α-BaO8P2Ti was studied in ML-r²SCAN+U, where its m_e* equals 2.9 m_e. Within ML-r²SCAN, As6O16PbSr in C2/m is found to have a m_e* of 0.81 m_e. Cs2F8PaTl in I-4m2 was studied in ML-r²SCAN, where its m_e* equals 41 m_e. Within ML-r²SCAN+U, CsFe3O6Sr in Pca2_1 is found to have a m_e* of 28 m_e. F5GaNi in P4_2/mcm was studied in ML-r²SCAN+U, where its m_e* equals 2.42 m_e. Within ML-r²SCAN+U+rVV10, TlFeCl4 in P21/m is found to have a m_e* of 31 m_e. Within ML-r²SCAN, KLa2Se5V in P2 is found to have a m_e* of 4.6 m_e. Within ML-r²SCAN, AcO2SSc in P4mm is found to have a m_e* of 0.85 m_e. Within ML-r²SCAN+rVV10, BrCl3Fr in P1 is found to have a m_e* of 2.08 m_e. C6H18N2O6S2Zn in C2/c was studied in ML-r²SCAN+rVV10, where its m_e* equals 2.9 m_e. breathing pyrochlore Cr4GaLiS8 was studied in ML-r²SCAN+rVV10, where its m_e* equals 0.42 m_e. Within ML-r²SCAN, Rb2PbZr3O8 in R3m is found to have a m_e* of 1.93 m_e. AuK2Rb3Sb2 in R-3m was studied in ML-r²SCAN+rVV10, where its m_e* equals 0.244 m_e. Within ML-r²SCAN+rVV10, C12H15FN2O4 in P2_1/c is found to have a m_e* of 8.0 m_e. Within ML-r²SCAN, Li3NpS6Si2 in Pca2_1 is found to have a m_e* of 4.5 m_e. Within ML-r²SCAN, Cd3F7Tl in C2/m is found to have a m_e* of 0.85 m_e. Within ML-r²SCAN+rVV10, AuCuGeSe3 in Iba2 is found to have a m_e* of 0.33 m_e. Within ML-r²SCAN+U, Al6MnO19Si4 in P2_1/m is found to have a m_e* of 19.3 m_e. CNNaO in R3m was studied in ML-r²SCAN, where its m_e* equals 0.65 m_e. Cr3Ni2O12Rb2 in P2_13 was studied in ML-r²SCAN+U, where its m_e* equals 18.5 m_e. Within ML-r²SCAN+rVV10, CaI2·6H2O in P321 is found to have a m_e* of 0.39 m_e. Within ML-r²SCAN+rVV10, Ba4FGe3LiS10 in P6_3 is found to have a m_e* of 0.80 m_e. Cr5KO8 in C2/m was studied in ML-r²SCAN+U, where its m_e* equals 5.8 m_e. Within ML-r²SCAN, KLuMoO8Te in P-1 is found to have a m_e* of 2.9 m_e. As2O6Pt in P-31m was studied in ML-r²SCAN, where its m_e* equals 0.40 m_e. Hg2Mn3O8 in P2 was studied in ML-r²SCAN+U, where its m_e* equals 1.37 m_e. C8H13F2As3O3S in P2_1 was studied in ML-r²SCAN+rVV10, where its m_e* equals 4.4 m_e. CsNa2AcI6 in R3 was studied in ML-r²SCAN+rVV10, where its m_e* equals 1.35 m_e. Within ML-r²SCAN, Au2Ca3FN9 in P31m is found to have a m_e* of 1.12 m_e. Within ML-r²SCAN, BeF6HoK in P2_1/m is found to have a m_e* of 0.61 m_e. Within ML-r²SCAN, Al2Ba5Ca2MoO13 in P6_3/mmc is found to have a m_e* of 2.42 m_e. K6Pb6Ru8Te28Zn3 in Pmn2_1 was studied in ML-r²SCAN+rVV10, where its m_e* equals 1.11 m_e.